a-Hf24As41Se35 was studied in ML-r²SCAN+rVV10 (remark: a learned potential made the glass), where its formation energy equals -0.7 eV/atom.
a-W0.66Hf0.34O1.013N1.098 was studied in ML-r²SCAN+rVV10 (remark: a learned potential made the glass), where its formation energy equals -1.8 eV/atom.
Ni53Hf35Ta12 metallic glass was studied in ML-r2SCAN (remark: a learned potential made the glass), where its formation energy equals -0.3 eV/atom.
a-Ga37In13Si19As31 was studied in ML-r²SCAN+rVV10 (remark: a learned potential made the glass), where its formation energy equals -0.1 eV/atom.
a-Ga25Ge30Sb29Se16 was studied in ML-r²SCAN+rVV10 (remark: a learned potential made the glass), where its formation energy equals 0.0 eV/atom.
a-(B2O3)0.62(Ga2O3)0.38 was studied in ML-r²SCAN+rVV10 (remark: a learned potential made the glass), where its formation energy equals -2.3 eV/atom.
Within ML-r²SCAN+rVV10, amorphous 74.2HfO2·22.7SiO2·3.1La2O3 (remark: a learned potential made the glass) is found to have a formation energy of -3.6 eV/atom.
Within ML-r2SCAN, Fe50Nb15Si25B10 metallic glass (remark: a learned potential made the glass) is found to have a formation energy of -0.1 eV/atom.
a-Sc13Te26Se61 was studied in ML-r²SCAN+rVV10 (remark: a learned potential made the glass), where its formation energy equals -0.3 eV/atom.
Within ML-r²SCAN+rVV10, amorphous 55.7Bi2O3·26.1WO3·9.6Ta2O5·8.7Nb2O5 (remark: a learned potential made the glass) is found to have a formation energy of -1.9 eV/atom.
amorphous Ga54H46 at 1.698 g/cm³ was studied in ML-r²SCAN+rVV10 (remark: a learned potential made the glass), where its formation energy equals 0.1 eV/atom.
Within ML-r²SCAN+rVV10, amorphous 55SnO2·17Al2O3·28.1CaO (remark: a learned potential made the glass) is found to have a formation energy of -2.5 eV/atom.
a-Ge54Si13Sb9Te24 was studied in ML-r²SCAN+rVV10 (remark: a learned potential made the glass), where its formation energy equals 0.1 eV/atom.
amorphous 61TiO2·29ZrO2·10WO3 was studied in ML-r²SCAN+rVV10 (remark: a learned potential made the glass), where its formation energy equals -3.3 eV/atom.
Within ML-r²SCAN+rVV10, amorphous 43.8La2O3·43.8TiO2·12.5Nb2O5 (remark: a learned potential made the glass) is found to have a formation energy of -3.6 eV/atom.
a-Hf0.58Zr0.32La0.1O0.915N0.69 was studied in ML-r²SCAN+rVV10 (remark: a learned potential made the glass), where its formation energy equals -2.8 eV/atom.
Within ML-r²SCAN+rVV10, a-Ga11Se75S14 (remark: a learned potential made the glass) is found to have a formation energy of -0.1 eV/atom.
Within ML-r2SCAN, Ta73La27 metallic glass (remark: a learned potential made the glass) is found to have a formation energy of 0.3 eV/atom.
amorphous 35.4TiO2·32GeO2·22.1HfO2·10.5Ta2O5 was studied in ML-r²SCAN+rVV10 (remark: a learned potential made the glass), where its formation energy equals -2.9 eV/atom.
Within ML-r²SCAN+rVV10, amorphous Si89B11 oxynitride with 44% N (remark: a learned potential made the glass) is found to have a formation energy of -2.0 eV/atom.
Within ML-r2SCAN, a-Ga13Zr5B23N59 (remark: a learned potential made the glass) is found to have a formation energy of -0.9 eV/atom.
amorphous 44.5P2O5·37.3In2O3·18.2SnO2 was studied in ML-r²SCAN+rVV10 (remark: a learned potential made the glass), where its formation energy equals -2.2 eV/atom.
Within ML-r²SCAN+rVV10, amorphous Zr63Fe31Bi6 oxide (remark: a learned potential made the glass) is found to have a formation energy of -3.2 eV/atom.
Within ML-r2SCAN, Co77Zr8Nb6B9 metallic glass (remark: a learned potential made the glass) is found to have a formation energy of 0.0 eV/atom.
amorphous Mo75Ni25 oxide was studied in ML-r²SCAN+rVV10 (remark: a learned potential made the glass), where its formation energy equals -2.2 eV/atom.
Within ML-r²SCAN+rVV10, amorphous 27.4In2O3·28TeO2·26.8SnO2·17.8SiO2 (remark: a learned potential made the glass) is found to have a formation energy of -1.9 eV/atom.
Within ML-r2SCAN, Zr63Cu37 metallic glass (remark: a learned potential made the glass) is found to have a formation energy of 0.0 eV/atom.
a-(SnO2)0.586(In2O3)0.274(ZnO)0.14 was studied in ML-r²SCAN+rVV10 (remark: a learned potential made the glass), where its formation energy equals -1.7 eV/atom.
Within ML-r²SCAN+rVV10, amorphous Ir45Ti30Si25 oxide (remark: a learned potential made the glass) is found to have a formation energy of -2.5 eV/atom.
amorphous 61.6SiO2·25.8B2O3·12.6ZrO2 was studied in ML-r²SCAN+rVV10 (remark: a learned potential made the glass), where its formation energy equals -2.9 eV/atom.
amorphous Zr56Ti27Hf17 oxide was studied in ML-r²SCAN+rVV10 (remark: a learned potential made the glass), where its formation energy equals -3.6 eV/atom.
Within ML-r²SCAN+rVV10, a-Bi0.48Si0.44Mg0.08O1.14N0.36 (remark: a learned potential made the glass) is found to have a formation energy of -1.9 eV/atom.